Surrogate-model predictions

{"formula": "monoclinic HfO2", "sg": "P21/c", "case": "Re on Hf's site next to S on O's site", "xc": "ML-predicted HSE", "remark": "shallow levels aren't counted", "(2+/+) double donor level above the valence band [eV]": 2.47}
{"formula": "cassiterite (SnO2)", "case": "Hf–Hf defect pair (Hf_Sn–Hf_Sn)", "xc": "ML-estimated HSE", "association energy for neutral defects (energy released on pairing) [eV]": 0.15}
{"formula": "monoclinic ordered Hf0.5Zr0.5O2", "sg": "Pc", "case": "vacancy–Mn defect pair (V_O–Mn_i), an ordered alloy", "xc": "surrogate HSE", "remark": "shallow levels aren't counted", "(−/2−) double acceptor level below the conduction band [eV]": 0.45}
{"formula": "α-Al2O3", "case": "I–Mn defect pair (I_O–Mn_Al)", "xc": "ML-predicted HSE", "remark": "shallow levels aren't counted", "(0/−) acceptor level above the valence band [eV]": 6.86}
{"formula": "monoclinic InGaZnO4", "sg": "P2/m", "case": "B–Ba defect pair (B_In–Ba_Ga), an ordered alloy", "xc": "ML-predicted HSE", "association energy for B_In^{0} + Ba_Ga^{-} ⇌ (B_In-Ba_Ga)^{-} (energy released on pairing) [eV]": 0.8}
{"formula": "2H-WSe2", "case": "Re–Zr defect pair (Re_W–Zr_W)", "xc": "surrogate HSE", "association energy for Re_W^{+} + Zr_W^{2-} ⇌ (Re_W-Zr_W)^{-} (energy released on pairing) [eV]": 0.87}
{"formula": "zinc-blende SiGe", "sg": "F-43m", "case": "Sb on Si's site next to interstitial Mn, an ordered alloy", "xc": "ML-HSE", "association energy for Sb_Si^{+} + Mn_i^{0} + e⁻ ⇌ (Sb_Si-Mn_i)^{0} (energy released on pairing) [eV]": 0.26}
{"formula": "4H-SiC", "sg": "P6_3mc", "case": "Ag–C defect pair (Ag_Si–C_Si)", "xc": "ML-predicted HSE", "association energy for Ag_Si^{+} + C_Si^{0} ⇌ (Ag_Si-C_Si)^{+} (energy released on pairing) [eV]": 0.65}
{"formula": "α-quartz SiO2", "sg": "P3221", "case": "F on O's site next to Sc on Si's site", "xc": "ML-estimated HSE", "remark": "shallow levels aren't counted", "(+/0) donor level above the valence band [eV]": 0.47}
{"formula": "wurtzite GaN", "sg": "P6_3mc", "case": "W–vacancy defect pair (W_Ga–V_Ga)", "xc": "ML-predicted HSE", "remark": "shallow levels aren't counted", "(0/−) acceptor level above the valence band [eV]": 2.6}
{"formula": "monoclinic Ga2O3", "case": "Si incorporated on the Ga sublattice next to a vanadium interstitial defect", "xc": "ML-predicted HSE", "remark": "shallow levels aren't counted", "(2+/+) double donor level above the valence band [eV]": 3.57}
{"formula": "diamond cubic Si", "case": "Se at a substitutional site next to a vanadium interstitial defect", "xc": "surrogate HSE", "remark": "shallow levels aren't counted", "(2+/+) double donor level above the valence band [eV]": 0.12}
{"formula": "wurtzite AlN", "case": "Be–Re defect pair (Be_Al–Re_Al)", "xc": "ML-HSE", "association energy for neutral defects (energy released on pairing) [eV]": 3.01}
{"formula": "bixbyite In2O3", "sg": "Ia-3", "case": "Ca–vacancy defect pair (Ca_In–V_In)", "xc": "ML-predicted HSE", "association energy for Ca_In^{-} + V_In^{+} ⇌ (Ca_In-V_In)^{0} (energy released on pairing) [eV]": 1.2}
{"formula": "rutile GeO2", "case": "La–Y defect pair (La_Ge–Y_Ge)", "xc": "ML-predicted HSE", "association energy for La_Ge^{+} + Y_Ge^{0} ⇌ (La_Ge-Y_Ge)^{+} (energy released on pairing) [eV]": 0.96}
{"formula": "sinoite (Si2N2O)", "case": "Ge–Sn defect pair (Ge_Si–Sn_Si)", "xc": "estimated HSE", "remark": "shallow levels aren't counted", "(0/2−) transition level below the conduction band [eV]": 1.76}
{"formula": "cubic C", "sg": "Fd-3m", "case": "migration of the Zr interstitial, diamond-cubic, doubly positive", "xc": "ML-HSE", "migration barrier [eV]": 2.65}
{"formula": "monoclinic ZrO2", "case": "Nb–Co defect pair (Nb_Zr–Co_i)", "xc": "ML-predicted HSE", "remark": "shallow levels aren't counted", "(+/0) donor level above the valence band [eV]": 3.84}
{"formula": "2H-MoS2", "case": "Si–Ni defect pair (Si_Mo–Ni_i)", "xc": "surrogate HSE", "association energy for Si_Mo^{-} + Ni_i^{+} ⇌ (Si_Mo-Ni_i)^{0} (energy released on pairing) [eV]": 1.07}
{"formula": "cubic CdTe", "sg": "F-43m", "case": "migration of the Si interstitial, zinc-blende, doubly positive", "xc": "ML-HSE", "migration barrier [eV]": 0.83}
{"formula": "cubic Cu2O", "sg": "Pn-3m", "case": "Sn–Y defect pair (Sn_Cu–Y_Cu)", "xc": "ML-predicted HSE", "remark": "shallow levels aren't counted", "(2+/+) double donor level above the valence band [eV]": 0.8}
{"formula": "zinc-blende GaAs", "sg": "F-43m", "case": "H–H defect pair (H_i–H_i)", "xc": "estimated HSE", "association energy for neutral defects (energy released on pairing) [eV]": 2.78}
{"formula": "h-BN", "case": "H–Li defect pair (H_i–Li_i)", "xc": "surrogate HSE", "association energy for H_i^{-} + Li_i^{+} ⇌ (H_i-Li_i)^{0} (energy released on pairing) [eV]": 2.05}
{"formula": "wurtzite BeO", "case": "F–Lu defect pair (F_O–Lu_Be)", "xc": "ML-estimated HSE", "association energy for neutral defects (energy released on pairing) [eV]": 4.32}
{"formula": "alpha-CaF2", "case": "As–Y defect pair (As_Ca–Y_Ca)", "xc": "ML-predicted HSE", "remark": "shallow levels aren't counted", "(2+/0) transition level above the valence band [eV]": 5.24}
{"formula": "cubic ZnTe", "case": "La–H defect pair (La_Zn–H_i)", "xc": "surrogate HSE", "remark": "shallow levels aren't counted", "(2+/0) transition level above the valence band [eV]": 0.76}
{"formula": "zircon (ZrSiO4)", "case": "Cd–La defect pair (Cd_Zr–La_Zr)", "xc": "surrogate HSE", "association energy for neutral defects (energy released on pairing) [eV]": 0.51}
{"formula": "β-Si3N4", "case": "C–Mg defect pair (C_N–Mg_Si)", "xc": "ML-predicted HSE", "association energy for neutral defects (energy released on pairing) [eV]": 1.87}